Approximate values: calculated results with some random noise added.

For the vacancy formation energy (VFE) for Nb migration by the vacancy mechanism in Ir (Fm-3m, fcc, on Ir's site, paired with a vacancy of Ir), the approximate r²SCAN value is 1.53 eV.
The approximate r²SCAN functional places the E(solute at interface) − E(solute in bulk In0.5Ga0.5P) for Zn substituting for Al, Ga or In at the In0.5Al0.5P/In0.5Ga0.5P(001) interface (areal density 0.78 × 10¹⁴ cm⁻²) at about 0.02 eV.
For a hexagonal Be(0001) contact to cubic HfPdSn(110) (remark: this method failed a lab check: a barrier's change between two metals on one substrate), the hole Schottky barrier at the approximate r2SCAN+rVV10 with HSE06 band edges level of theory is about 0.54 eV.
If approximate HSE06 is used for V_In-mediated Zn_In diffusion in bixbyite In2O3 (Ia-3, net charge -4) (remark: The guest and the vacancy have formal charges of one sign, so they may repel, and be kept together only by the definition), the resulting peak energy of the highest guest-atom jump is 1.23 eV.
The change in n-type Schottky barrier height for substitutional As on Si site 4 (1 Ni, 2 Ge and 2 Si neighbors) in plane 2 of the amorphous Ni0.50(Si,Ge)0.50/Si0.5Ge0.5 interface (sample 4), according to approximate HSE06 with spin–orbit coupling, is about -0.1 eV.
The work of separation W_sep that approximate r2SCAN+rVV10 assigns to triclinic HfZrO4(110) [baddeleyite (110)] on top of TiO2(100) [P4_2/mnm] is about 1.2 J/m².
The approximate HSE06 with spin–orbit coupling change in n-type Schottky barrier height for the antimony impurity occupying silicon site 1 in plane 2, surrounded by 4 Si, at an amorphous Co0.50Si0.50 contact on silicon (sample 4) is -0.2 eV.
[approximate r²SCAN] The E_seg (from bulk Si) for the sodium interstitial defect at the interface formed by Si0.5Ge0.5 on the (111) face of silicon (areal density 1.95 × 10¹⁴ cm⁻²) (remark: the alloy is an ordered stand-in) is about -0.22 eV.
Method: approximate HSE06; property: transition level (4+/2+) above Ev; structure: the complex formed by Hf replacing Al and N replacing O in alpha-Al2O3 (remark: Hf_Al–N_O(+4) may not be converged); value: about 0.7 eV.
The short answer is that the approximate r²SCAN pairing energy for Ti_Hf[0] + Y_Zr[-] ⇌ (Ti_Hf-Y_Zr)[-] (positive = bound) for Ti on Hf's site next to Y on Zr's site in HfZrO4 (Pc, an ordered alloy) is 0.13 eV.
We report the approximate r²SCAN activation energy of diffusion for V_W-mediated Nb_W diffusion in W as 5.18 eV.
